Estimates from a network trained on simulations for real and hypothetical materials (not simulated directly)

According to ML-r²SCAN+rVV10, Hg6Sb5Br7 (space group Pa-3) has a predicted band gap of 1.70 eV. According to ML-r²SCAN+rVV10, V$_2$WO$_7$ (space group No. 14) has a predicted band gap of 0.08 eV.